Surrogate-model predictions

Formula  Symmetry  Case  Method  Remark  Result
ZB GaAs  -  defect pair of a Mn-for-Ga substitution and a Ti-for-Ga substitution  ML-HSE06  shallow levels aren't counted  (0/-) thermodynamic transition level below the conduction band edge 0.46 eV
cubic Y2O3  -  defect pair of a Si-for-Y substitution and a Ta-for-Y substitution  estimated HSE06  shallow levels aren't counted  (2-/3-) thermodynamic transition level below the conduction band edge 0.06 eV
hexagonal La2O3  -  defect pair of a S-for-O substitution and an interstitial vanadium atom  surrogate HSE06  shallow levels aren't counted  (-/2-) thermodynamic transition level below the conduction band edge 0.12 eV
hafnium zirconium oxide (HfZrO4)  Pc  defect pair of an interstitial H atom and an interstitial K atom, ordered alloy  ML-HSE06  shallow levels aren't counted  (2+/0) thermodynamic transition level below the conduction band edge 1.83 eV
bixbyite In2O3  Ia-3  interstitial Co next to interstitial Cu  estimated HSE06  shallow levels aren't counted  (3+/2+) thermodynamic transition level below the conduction band edge 1.05 eV
beta-Si3N4  P63/m  B on Si's site next to C on Si's site  ML-predicted HSE06  shallow levels aren't counted  (2-/3-) thermodynamic transition level below the conduction band edge 1.13 eV
alpha-quartz GeO2  P3121  defect pair of a S-for-O substitution and an Y-for-Ge substitution  surrogate HSE06  shallow levels aren't counted  (+/0) thermodynamic transition level below the conduction band edge 3 eV
wurtzite AlN  -  defect pair of a C-for-N substitution and an interstitial Co atom  estimated HSE06  shallow levels aren't counted  (0/-) thermodynamic transition level below the conduction band edge 0.3 eV
alpha-SnO  P4/nmm  defect pair of a Sr-for-Sn substitution and an O monovacancy  ML-estimated HSE06  shallow levels aren't counted  (2+/0) thermodynamic transition level below the conduction band edge 0.23 eV
beta-Ga2O3  -  defect pair of an Ag-for-Ga substitution and an interstitial C atom  ML-HSE06  shallow levels aren't counted  (-/2-) thermodynamic transition level below the conduction band edge 0.04 eV
Si2N2O  Cmc21  defect pair of a C-for-N substitution and a Zr-for-Si substitution  ML-predicted HSE06  shallow levels aren't counted  (2+/+) thermodynamic transition level below the conduction band edge 6.54 eV
o-HfO2  Pca21  defect pair of an Y-for-Hf substitution and an interstitial Co atom  surrogate HSE06  shallow levels aren't counted  (2+/+) thermodynamic transition level below the conduction band edge 4.35 eV
4H-SiC  P63mc  Ge on Si's site next to K on Si's site  ML-predicted HSE06  shallow levels aren't counted  (0/-) thermodynamic transition level below the conduction band edge 2.11 eV
wurtzite BeO  P63mc  defect pair of an interstitial Li atom and an interstitial Na atom  estimated HSE06  shallow levels aren't counted  (0/2-) thermodynamic transition level below the conduction band edge 0.3 eV
zincblende SiGe  -  defect pair of a N-for-Ge substitution and a Sn-for-Ge substitution, ordered alloy  ML-estimated HSE06  shallow levels aren't counted  (0/-) thermodynamic transition level below the conduction band edge 0.37 eV
rutile SnO2  -  defect pair of a Ga-for-Sn substitution and a Li-for-Sn substitution  estimated HSE06  shallow levels aren't counted  (0/-) thermodynamic transition level below the conduction band edge 1.63 eV
diamond-cubic Ge  Fd-3m  F on Ge's site next to P on Ge's site  estimated HSE06  shallow levels aren't counted  (-/2-) thermodynamic transition level below the conduction band edge 0.03 eV
sphalerite (ZnS)  -  defect pair of an Y-for-Zn substitution and an interstitial Cu atom  ML-estimated HSE06  shallow levels aren't counted  (2+/0) thermodynamic transition level below the conduction band edge 1.04 eV
alpha-quartz SiO2  -  defect pair of a S-for-O substitution and a Sr-for-Si substitution  estimated HSE06  shallow levels aren't counted  (-/2-) thermodynamic transition level below the conduction band edge 3.17 eV
indium gallium zinc oxide (InGaZnO4)  P2/m  defect pair of a S-for-O substitution and an interstitial Mn atom, ordered alloy  ML-predicted HSE06  shallow levels aren't counted  (2+/+) thermodynamic transition level below the conduction band edge 0.89 eV
monoclinic ZrO2  -  defect pair of a Hf-for-Zr substitution and an interstitial C atom  ML-predicted HSE06  shallow levels aren't counted  (+/0) thermodynamic transition level below the conduction band edge 2.11 eV
HfSiO4  I41/amd  Mg on Hf's site next to Ti on Hf's site  estimated HSE06  shallow levels aren't counted  (-/2-) thermodynamic transition level below the conduction band edge 6.2 eV
2H-MoS2  P63/mmc  Ta on Mo's site next to Ti on Mo's site  ML-predicted HSE06  shallow levels aren't counted  (-/2-) thermodynamic transition level below the conduction band edge 0.83 eV
ceria (CeO2)  Fm-3m  defect pair of a P-for-O substitution and an O monovacancy  surrogate HSE06  shallow levels aren't counted  (7+/5+) thermodynamic transition level below the conduction band edge 2.1 eV
α-Al2O3  R-3c  F on O's site next to interstitial Li  ML-estimated HSE06  shallow levels aren't counted  (2+/0) thermodynamic transition level below the conduction band edge 1.51 eV
wurtzite GaN  P63mc  Li on Ga's site next to P on Ga's site  estimated HSE06  shallow levels aren't counted  (+/0) thermodynamic transition level below the conduction band edge 2.68 eV